Estimates for ideal, clean interfaces

Compound  Functional  Remark  Result
Ti (0001)/Zr-terminated CaZrO3 (010)  estimated r2SCAN+rVV10  this method failed a lab check: a work of adhesion's change between two substrates  interface separation energy 2.43 J/m²
Pm-3m SrHg(110) on Pm-3m ScAl3(111)  estimated r2SCAN+rVV10  -  work of separation per unit area 1.59 J/m²
antifluorite Ir2P (100) on top of hexagonal Ti2GaC (0001)  estimated r2SCAN+rVV10  -  work of separation per unit area 6.57 J/m²
rhombohedral NiS (11-20) on top of fcc Pd (110)  estimated r2SCAN+rVV10  -  work of separation per unit area 2.3 J/m²
α-MoB (001) on top of orthorhombic YGe (010)  estimated r2SCAN+rVV10  -  work of separation per unit area 2.94 J/m²
F-43m HoNiSb(110) on Pm-3m CsPbCl3(110)  estimated r2SCAN+rVV10  -  work of separation per unit area 1.1 J/m²
hexagonal CaIn2P2 (0001) on top of orthorhombic MgTe2O5 (010)  estimated r2SCAN+rVV10  -  work of separation per unit area 0.94 J/m²
wurtzite-derived Mg2PN3 (100) on top of orthorhombic LaCrO3 (110)  estimated r2SCAN+rVV10  -  work of separation per unit area 1.78 J/m²
I41/amd YSi2(103) on I4/mcm TiSb2(101)  estimated r2SCAN+rVV10  -  work of separation per unit area 1.41 J/m²
cubic SrHg (110) on top of orthorhombic InOF (100)  estimated r2SCAN+rVV10  this method failed a lab check: work of separation  work of separation per unit area 2.7 J/m²
B2 HoRh (110) on top of cubic V3Sb (100)  estimated r2SCAN+rVV10  -  work of separation per unit area 3.42 J/m²
B2 TiRe (100) on top of hexagonal NbSe2 (0001)  estimated r2SCAN+rVV10  -  work of separation per unit area 2.78 J/m²
fcc Ac (110) on top of cubic TaN (100)  estimated r2SCAN+rVV10  -  work of separation per unit area 1.51 J/m²
tetragonal Mo5Ge3 (100) on top of ε-ZnO2H2 (101)  estimated r2SCAN+rVV10  this method failed a lab check: work of separation  work of separation per unit area 1.27 J/m²
R-3m Ti5Al2C3(0001) on P6/mmm YGa2(10-11)  estimated r2SCAN+rVV10  -  work of separation per unit area 3.13 J/m²
SnSe (100) (Pnma) on top of trigonal CaMg2Bi2 (0001)  estimated r2SCAN+rVV10  -  work of separation per unit area 0.58 J/m²
β-W (110) on top of Chevrel-phase Mo3Te4 (01-12)  estimated r2SCAN+rVV10  -  work of separation per unit area 2.38 J/m²
cubic SrTe (100) on top of trigonal GeO2 (10-11)  estimated r2SCAN+rVV10  -  work of separation per unit area 1.09 J/m²
CuPd (110)/rutile-type GeO2 (101)  estimated r2SCAN+rVV10  this method failed a lab check: a work of adhesion's change between two substrates  interface separation energy 1.65 J/m²
cubic VH2 (111) on top of hexagonal MoN (11-20)  estimated r2SCAN+rVV10  -  work of separation per unit area 2.91 J/m²
WC-type ZrTe (11-20) on top of trigonal SnS2 (0001)  estimated r2SCAN+rVV10  this method failed a lab check: work of separation  work of separation per unit area 1.28 J/m²
P63/mmc Ti2GaN(0001) on Fd-3m YPt2(111)  estimated r2SCAN+rVV10  -  work of separation per unit area 4.83 J/m²
hexagonal Co (10-11) on top of enargite Cu3AsS4 (010)  estimated r2SCAN+rVV10  this method failed a lab check: work of separation  work of separation per unit area 2.51 J/m²
cubic InP (110) on top of perovskite CaSnO3 (010)  estimated r2SCAN+rVV10  -  work of separation per unit area 0.99 J/m²
Pb(111) on Re-ended ReB2(0001) (rhenium diboride structure)  estimated r2SCAN+rVV10  this method has passed no lab check, and failed one on pairs that react  interface separation energy 2.55 J/m²
I4/mmm Ba2ZrS4(001) on P63/mmc BaNiO3(11-20)  estimated r2SCAN+rVV10  -  work of separation per unit area 0.8 J/m²
Pt(001) on TiO2(110) (brookite structure)  estimated r2SCAN+rVV10  this method failed a lab check: a work of adhesion's change between two substrates  interface separation energy 1.07 J/m²
Fm-3m Co2MnAl(110) on R-3 CaSnO3(10-14)  estimated r2SCAN+rVV10  this method failed a lab check: work of separation  work of separation per unit area 2.07 J/m²
hexagonal WN (10-12) on top of tetragonal Tb2O2Te (103)  estimated r2SCAN+rVV10  this method failed a lab check: work of separation  work of separation per unit area 2.12 J/m²
Pm-3m ScAl3(110) on Fd-3m MgCu2(110)  estimated r2SCAN+rVV10  -  work of separation per unit area 3.23 J/m²
cubic CoGa (110) on top of Chevrel-phase Mo3Te4 (10-11)  estimated r2SCAN+rVV10  -  work of separation per unit area 1.12 J/m²
orthorhombic GdAlO3 (100) on top of cubic Gd2O3 (110)  estimated r2SCAN+rVV10  -  work of separation per unit area 1.21 J/m²